Calculated results with some random noise added

- HfO2 (Pca21), Sc on Hf's site next to Ta on Hf's site: approximate hybrid DFT (HSE06) pair binding energy for Fermi level in the middle of the gap (positive means attraction) 0.54 eV
- bixbyite indium(III) oxide (Ia-3, cubic), H-H pair (H(i)–H(i)): approximate hybrid DFT (HSE06) pair binding energy for neutral defects (positive means attraction) -0.48 eV
- α-Al2O3 (R-3c), La on Al's site next to Y on Al's site: approximate hybrid DFT (HSE06) (remark: some electrons of La_Al–Y_Al(-2) may be the host's own) pair binding energy for La(Al)[0] + Y(Al)[0] + 2 e⁻ -> (La(Al)–Y(Al))[2-] (positive means attraction) 0.65 eV
- diamond cubic silicon, In-Ni pair (In(Si)–Ni(i)): approximate hybrid DFT (HSE06) pair binding energy for In(Si)[-] + Ni(i)[0] -> (In(Si)–Ni(i))[-] (positive means attraction) -0.07 eV
- rhombohedral lithium tantalate (R3c, rhombohedral), migration of the Br interstitial, q = +1: approximate DFT (r2SCAN) migration barrier E_m in the [1 2 -1] direction 1.16 eV
- diamond-cubic germanium (Fd-3m, cubic), migration of the Zn interstitial, q = +2: approximate DFT (r2SCAN) migration barrier for 3D diffusion 0.04 eV
- wurtzite aluminum nitride (P63mc, hexagonal), Ge-Ti pair (Ge(Al)–Ti(Al)): approximate hybrid DFT (HSE06) (-/2-) charge transition level above the VBM 5.33 eV
- α-gallium(III) nitride, Sn-vacancy pair (Sn(Ga)–V(Ga)): approximate hybrid DFT (HSE06) pair binding energy for Sn(Ga)[+] + V(Ga)[-] -> (Sn(Ga)–V(Ga))[0] (positive means attraction) 0.45 eV
- hexagonal boron nitride (P63/mmc, hexagonal), migration of the Ga interstitial, q = +1: approximate DFT (r2SCAN) 2D migration barrier in the (0 0 1) plane 0.57 eV
- tetragonal STO (I4/mcm, tetragonal), migration of the Ru interstitial, q = +4, unpaired electrons: 2: approximate hybrid DFT (HSE06) (remark: The search reached its limit of time before it had tried every likely hop, so a lower path is likelier than usual; The test that the top is a first-order saddle didn't settle) migration barrier for 3D diffusion 0.34 eV
- C (Fd-3m), Sn on C's site next to a vacancy of C: approximate hybrid DFT (HSE06) (0/-) charge transition level above the VBM 2.37 eV
- zinc-blende GaAs (F-43m), In on Ga's site next to a vacancy of Ga: approximate hybrid DFT (HSE06) (remark: In_Ga–v_Ga can rearrange into a lower defect; v_Ga can rearrange into a lower defect) pair binding energy for In(Ga)[0] + V(Ga)[-] -> (In(Ga)–V(Ga))[-] (positive means attraction) 0.22 eV
- AlAs (F-43m), Li migration by the interstitial mechanism, zinc-blende, charge +1: approximate hybrid DFT (HSE06) migration barrier for 3D diffusion 0.82 eV
- cubic scandia (Ia-3, cubic), N-vacancy pair (N(O)–V(O)): approximate hybrid DFT (HSE06) pair binding energy for N(O)[2+] + V(O)[2+] -> (N(O)–V(O))[4+] (positive means attraction) -0.71 eV
- α-quartz silicon dioxide (P3221, trigonal), Mg-F pair (Mg(Si)–F(i)): approximate hybrid DFT (HSE06) (remark: Mg_Si–F_i(0) can rearrange into a lower defect; Mg_Si–F_i can rearrange into a lower defect; the host may rearrange around Mg_Si(0); F_i can rearrange into a lower defect) pair binding energy for neutral defects (positive means attraction) 1.02 eV
- HfZrO4 (Pc), Ga on Hf's site next to Ta on Hf's site, an ordered alloy: approximate hybrid DFT (HSE06) (remark: some electrons of Ga_Hf–Ta_Hf(-4) may be the host's own; the host may rearrange around Ga_Hf–Ta_Hf(-4)) (2-/4-) charge transition level above the VBM 5.31 eV
- 4H-silicon carbide (P63mc, hexagonal), migration of the Co interstitial, q = +1, unpaired electrons: 2: approximate DFT (r2SCAN) 2D migration barrier in the (0 0 1) plane 2.02 eV
- 2H-molybdenum disulphide, molybdenum divacancy (V(Mo)–V(Mo)): approximate hybrid DFT (HSE06) (remark: v_Mo–v_Mo can rearrange into a lower defect) pair binding energy for V(Mo)[0] + V(Mo)[0] -> (V(Mo)–V(Mo))[0] (positive means attraction) 2.79 eV
- beta-Si3N4 (P63/m), vacancy of Si next to interstitial H: approximate hybrid DFT (HSE06) (remark: the host may rearrange around v_Si–H_i(0); v_Si can rearrange into a lower defect) pair binding energy for V(Si)[-] + H(i)[+] -> (V(Si)–H(i))[0] (positive means attraction) 2.49 eV
- baddeleyite (zirconium dioxide), La-Ti pair (La(Zr)–Ti(Zr)): approximate hybrid DFT (HSE06) pair binding energy for neutral defects (positive means attraction) 0.91 eV
- MgO (Fm-3m), Ge migration by the interstitial mechanism, rock-salt, charge +2: approximate DFT (r2SCAN) migration barrier for 3D diffusion 1.25 eV
- wurtzite zinc(II) oxide (P63mc, hexagonal), S-vacancy pair (S(O)–V(Zn)): approximate hybrid DFT (HSE06) (remark: S_O–v_Zn can rearrange into a lower defect) (+/0) charge transition level below the CBM 1.1 eV
- IGZO (InGaZnO4) (P2/m, monoclinic), N-F pair (N(O)–F(i)), atomically ordered alloy: approximate hybrid DFT (HSE06) (remark: N_O–F_i(0) can rearrange into a lower defect; the host may rearrange around N_O–F_i(0); N_O–F_i can rearrange into a lower defect) (0/-) charge transition level above the VBM 2.63 eV
- beta-gallium(III) oxide (C2/m, monoclinic), Mg-Mg pair (Mg(Ga)–Mg(Ga)): approximate hybrid DFT (HSE06) pair binding energy for Mg(Ga)[0] + Mg(Ga)[+] -> (Mg(Ga)–Mg(Ga))[+] (positive means attraction) -0.25 eV